About these data: all values are estimated by a machine-learned model of the named method and are neither calculated nor measured. Some random noise has been added.

Our estimated r2SCAN estimate of the bulk-to-interface transfer energy (dopant energy at the best interface site minus that in the semiconductor) for the Sc_i defect where ZrSi2 meets Ge(111) (remark: an idealized interface) is -2.3 eV.
For the Ti_i defect paired with P substituting for Ti at nearest-neighbour distance in anatase TiO2, estimated HSE06 gives the defect binding energy (pair and separate parts all uncharged, positive means bound) as 0.84 eV.
Next is an interstitial Pt atom at the plane of contact between V3Sn and Si(110) (remark: an idealized interface), where estimated r2SCAN puts the segregation energy (dopant energy at the best interface site minus that inside the semiconductor) at -2.1 eV.
Note on the S_i defect with the Ta_i defect as its nearest neighbour in α-Al2O3: pair stabilization energy (energy saved by combining two neutral defects into a neutral complex) with estimated HSE06 is 6.2 eV.
Note on Mo on the Ga sublattice directly beside the Cr-on-Ga substitution in zinc-blende GaP (remark: all defects neutral): binding energy with estimated HSE06 is 0.57 eV.
